Neural-network predictions for known or invented materials (not simulated directly):

| Crystal | Space group | Functional | Remark | Maximum zone-center phonon frequency (no LO-TO splitting) [cm-1] |
|---|---|---|---|---|
| Gd3 O3 Sc1 | C2/m | ML-r2SCAN | without LO-TO splitting | 459 |
| YAl3 | Pm-3m | ML-r2SCAN | without LO-TO splitting | 299 |
| potassium silicofluoride | P-4n2 | ML-r2SCAN | without LO-TO splitting | 766 |
| Ba1 Bi1 La1 O6 Pb1 | P21 | ML-r2SCANh | without LO-TO splitting | 587 |
| Ba1 Co1 La2 S5 | I4/mcm | ML-r2SCAN | without LO-TO splitting | 375 |
| Hf1 N4 Ti2 | P1 | ML-r2SCAN | without LO-TO splitting | 762 |
| LaSbF8 | P21/m | ML-r2SCAN | without LO-TO splitting | 685 |
| Ba3Fe2MoO9 | P-3m1 | ML-r2SCAN+U | without LO-TO splitting | 778 |
| B2 Pd2 Rh3 Y1 | Pm-3m | ML-r2SCAN | without LO-TO splitting | 543 |
| S16 Se1 Te7 | P212121 | ML-r2SCAN | without LO-TO splitting | 458 |
| Mg2 O8 Se3 | P63mc | ML-HSE06 | without LO-TO splitting | 914 |
| Ba2 Mg1 Pt1 | R3m | ML-r2SCAN | without LO-TO splitting | 237 |
| La2 O7 W1 | I4/mcm | ML-r2SCAN+rVV10 | without LO-TO splitting | 956 |
| Cu4OF6 | Pa-3 | ML-r2SCAN+U | without LO-TO splitting | 579 |
| Nb4 O2 Ru1 S4 | Pmm2 | ML-r2SCAN | without LO-TO splitting | 554 |
| NaTlCl3 | R3 | ML-r2SCAN+rVV10 | without LO-TO splitting | 260 |